Machine-learning estimates for real and hypothetical materials (not simulated directly).

RbHS$_2$O$_7$ (P2$_1$/c) by ML-DFT-r2SCAN (remark: without LO-TO splitting) → highest-frequency Γ mode without LO–TO splitting 2811 cm-1
AgZn$_2$InSe$_4$ (silver zinc indium selenide) (Pc) by ML-r²SCAN+rVV10 (remark: without LO-TO splitting) → highest-frequency Γ mode without LO–TO splitting 227 cm-1
CaAl$_2$CoPdO$_9$ (P$\bar{3}$1c) by ML-DFT-r2SCAN (remark: without LO-TO splitting) → highest-frequency Γ mode without LO–TO splitting 716 cm-1
SrSe (R3m) by ML-r²SCAN+rVV10 (remark: without LO-TO splitting) → highest-frequency Γ mode without LO–TO splitting 159 cm-1
MnV$_3$S$_8$ (manganese vanadium sulfide) (P6$_3$mc) by ML-r²SCAN+rVV10 (remark: without LO-TO splitting) → highest-frequency Γ mode without LO–TO splitting 429 cm-1
NdPS (Pnma) by ML-DFT-r2SCAN (remark: without LO-TO splitting) → highest-frequency Γ mode without LO–TO splitting 412 cm-1
AuAlWO6 (Pmma) by ML-r²SCANh (remark: without LO-TO splitting) → highest-frequency Γ mode without LO–TO splitting 944 cm-1
CsKLiSb (cesium potassium lithium antimonide) (P$\bar{3}$m1) by ML-r²SCAN+rVV10 (remark: without LO-TO splitting) → highest-frequency Γ mode without LO–TO splitting 341 cm-1